# Approximate values from a learned model for real and hypothetical materials (not first-principles results)

We ran ML-DFT (r2SCAN) on SbCrO3 in C2/c and found that its VB1–VB2 splitting in the spin channel of the VBM is 0.034 eV. When NiCuGe2O6 in P-1 is calculated with ML-DFT (r2SCAN), the VB1–VB2 splitting in the spin channel of the VBM is 0.201 eV. When NiCu3TiBaAs4O17 in P21 is calculated with ML-DFT (r2SCAN), the VB1–VB2 splitting in the spin channel of the VBM is 0.005 eV. We ran ML-DFT (r2SCAN) on Rb2Cu2ThSe4 in C2/m and found that its VB1–VB2 splitting in the spin channel of the VBM is 0.224 eV. We ran ML-r2SCAN+U+rVV10 on SnMnI4 in C2/m and found that its VB1–VB2 splitting in the spin channel of the VBM is 0.269 eV. We ran ML-r2SCAN+rVV10 on Ge8H7FeF3N4O4S in Cc and found that its VB1–VB2 splitting in the spin channel of the VBM is 0.271 eV. When CeLiRb2Br6 in Fm-3m is calculated with ML-r2SCAN+U, the VB1–VB2 splitting in the spin channel of the VBM is 1.522 eV. We ran ML-r2SCAN+rVV10 on CsKUAg2Se4 in P42mc and found that its VB1–VB2 splitting in the spin channel of the VBM is 0.206 eV. We ran ML-r2SCAN+rVV10 on C8H12N2NiO4S2 in P21 and found that its VB1–VB2 splitting in the spin channel of the VBM is 0.014 eV. When MgFeVNi2O8F2 in P-1 is calculated with ML-r2SCAN+U, the VB1–VB2 splitting in the spin channel of the VBM is 0.050 eV. We ran ML-DFT (r2SCAN) on Cu2Ga2O5 in P-3m1 and found that its VB1–VB2 splitting in the spin channel of the VBM is 0.007 eV. We ran ML-r2SCAN+U on La6V9Fe2O30 in P4/mmm and found that its VB1–VB2 splitting in the spin channel of the VBM is 0.010 eV. We ran ML-DFT (r2SCAN) on K3Ce2YS6 in C2/m and found that its VB1–VB2 splitting in the spin channel of the VBM is 0.344 eV. When V4Ni2Ba3O14F2 in C2/m is calculated with ML-r2SCAN+U, the VB1–VB2 splitting in the spin channel of the VBM is 0.019 eV. We ran ML-r2SCAN+U on Sn2MnWO6 in R3 and found that its VB1–VB2 splitting in the spin channel of the VBM is 0.101 eV. When NiLi4SeO6 in C2 is calculated with ML-r2SCAN+U, the VB1–VB2 splitting in the spin channel of the VBM is 0.059 eV. We ran ML-r2SCAN+U on MgCrMnP2O8F2 in P1 and found that its VB1–VB2 splitting in the spin channel of the VBM is 0.304 eV. When Mo2Ta2O11 in C2/m is calculated with ML-DFT (r2SCAN), the VB1–VB2 splitting in the spin channel of the VBM is 0.010 eV. We ran ML-r2SCAN+U on YVS3 in C2/c and found that its VB1–VB2 splitting in the spin channel of the VBM is 0.013 eV. We ran ML-r2SCAN+U on PtNi3Sr3O8 in Pmn21 and found that its VB1–VB2 splitting in the spin channel of the VBM is 0.008 eV. When PtCu2Ho2Sr3O10 in C2/m is calculated with ML-DFT (r2SCAN), the VB1–VB2 splitting in the spin channel of the VBM is 0.010 eV. When SbZnFeO5 in P21/c is calculated with ML-r2SCAN+U, the VB1–VB2 splitting in the spin channel of the VBM is 0.005 eV. When Ba6Ni7F26 in Immm is calculated with ML-r2SCAN+U, the VB1–VB2 splitting in the spin channel of the VBM is 0.005 eV. We ran ML-r2SCAN+U on TiMnTeO6 in P-31c and found that its VB1–VB2 splitting in the spin channel of the VBM is 0.003 eV. We ran ML-DFT (r2SCAN) on InNiDy3S7 in Cm and found that its VB1–VB2 splitting in the spin channel of the VBM is 0.056 eV. When PuNa2CsCl6 in R3 is calculated with ML-r2SCAN+rVV10, the VB1–VB2 splitting in the spin channel of the VBM is 0.212 eV. When U3MgK4O12 in Im-3m is calculated with ML-DFT (r2SCAN), the VB1–VB2 splitting in the spin channel of the VBM is 0.003 eV. We ran ML-r2SCAN+rVV10 on ThCuTlTe3 in Cmcm and found that its VB1–VB2 splitting in the spin channel of the VBM is 0.011 eV. We ran ML-r2SCAN+rVV10 on C30H26Fe3N4O10 in P-1 and found that its VB1–VB2 splitting in the spin channel of the VBM is 0.029 eV. We ran ML-DFT (r2SCAN) on Na6Cu9V8O32 in P-1 and found that its VB1–VB2 splitting in the spin channel of the VBM is 0.011 eV. We ran ML-DFT (r2SCAN) on ScGd3S6 in R-3 and found that its VB1–VB2 splitting in the spin channel of the VBM is 0.015 eV. When V4LiO3F11 in P1 is calculated with ML-r2SCAN+U, the VB1–VB2 splitting in the spin channel of the VBM is 0.030 eV.